ML estimates for materials that may not exist (not first-principles results)

Calculations on the (010) face of NbO₁₂SSb₂Sc [Cc, no. 9] with ML-r2SCAN yield an ionization potential of 7.89 eV.
Calculations on F₃₄Mg₁₁Zn₆ [P-1, no. 2] (temperature: 300) with ML-r2SCAN yield an isotopically pure average lattice thermal conductivity at 300 K (r2SCAN, BTE) of 4.6 W/m-K.
Calculations on AuSc₂Zn₃ [Pmm2, no. 25] with ML-r2SCAN yield a predicted band gap Eg of 0.00 eV.
Calculations on Sr4SbAsBr2 [P2/m] with ML-r2SCAN+rVV10 yield a hole effective mass of 0.84 m₀.
With ML-HSE06+SOC, we obtain for the In₀.₂₅Al₀.₇₅P–Hg₀.₀₆₂₅Mg₀.₉₃₇₅S heterointerface, strained to InP (110) (remark: this method failed a lab check) a valence band offset Ev(In₀.₂₅Al₀.₇₅P) − Ev(Hg₀.₀₆₂₅Mg₀.₉₃₇₅S) of 1.50 eV.
With ML-r2SCAN+rVV10, we obtain for cubic Al (110)/cubic NaF (100) (remark: this method failed a lab check) a work of interfacial separation of 0.37 J m-2.
With ML-r2SCAN, we obtain for the (101) face of Cr₂CuKO₉Pd₄ [P2₁/m, no. 11] a surface energy per unit area of 1.08 J m-2.
With ML-r2SCAN, we obtain for the (11-20) surface of BaCa3Al8 [R3m] a surface energy per unit area of 0.91 J m-2.
With ML-r2SCAN with HSE06 band edges, we obtain for a HfMo₂ contact to Ge (111) (remark: this method failed a lab check) an n-type Schottky barrier of 0.47 eV.
Calculations on the point defect F_Ga in Ga₂SbSe₄ [P4/nnc, no. 126] with ML-HSE06 (remark: further charges may be stable) yield an E(+1/0) - E_VBM of 0.55 eV.
With ML-r2SCAN+rVV10, we obtain for non-crystalline W₀.₃₅Ta₀.₂₄Ba₀.₂₄Ti₀.₁₇O₂.₂₃ (remark: a learned potential made the glass) a material density of 5.98 g/cm³.
Calculations on the (101) face of HoInS₃ [Pnma, no. 62] (from the bulk band edges) with ML-HSE06 (remark: 4f levels left out) yield an ionization potential of 6.62 eV.
With ML-HSE06+SOC, we obtain for the In₀.₇₅Ga₀.₂₅As–In₀.₁₈₇₅Al₀.₈₁₂₅As₀.₄₃₇₅Sb₀.₅₆₂₅ heterointerface, strained to AlAs₀.₂₅Sb₀.₇₅ (001) (remark: this method failed a lab check) a valence band offset Ev(In₀.₇₅Ga₀.₂₅As) − Ev(In₀.₁₈₇₅Al₀.₈₁₂₅As₀.₄₃₇₅Sb₀.₅₆₂₅) of -0.02 eV.
Calculations on BaCa5Se6 [C2/m] with ML-r2SCAN+rVV10 yield a me* of 0.42 m₀.
With ML-r2SCAN, we obtain for Na2InCrSe4 [P2/m] a bulk elastic modulus of 48.1 GPa.
With ML-HSE06, on the structure from r2SCAN, we obtain for BaZnOTe [P3m1] a HSE06 electronic dielectric constant of 5.30.
With ML-r2SCAN, we obtain for the (001) face of AsFeNTh [P4/nmm, no. 129] an electron work function of 3.80 eV.
With ML-r2SCAN, we obtain for Ca₆CrFeGe₃N₁₁Sc [P-6, no. 174] a shear modulus G of 68 GPa.
With ML-r2SCAN+rVV10, we obtain for non-crystalline SiAlBOxNy (Si:Al:B = 59:32:9, O:N = 86:14) (remark: a learned potential made the glass) a ΔE_form of -2.67 eV per atom.
With ML-r2SCAN+rVV10, we obtain for CuZn(110) on TiC(001) (rock salt structure) (remark: this method failed a lab check) a work of separation (WoS) of 2.17 J m-2.
Calculations on indium in silver at 500 K with ML-r2SCAN yield a GB segregation free energy of -0.13 eV.
With ML-r2SCAN, we obtain for non-crystalline AlSiBOxNy (Al:Si:B = 54:23:23, O:N = 84:16) (remark: a learned potential made the glass) a static relative permittivity εr of 6.71.
Calculations on bilayer OsS2 with ML-r2SCAN+rVV10 (remark: this method failed a lab check) yield an interlayer separation energy of 0.448 J m-2.
With ML-r2SCAN with HSE06 band edges, we obtain for a TaS₂ contact to H-terminated diamond (111) (remark: this method failed a lab check) an n-type Schottky barrier of 4.76 eV.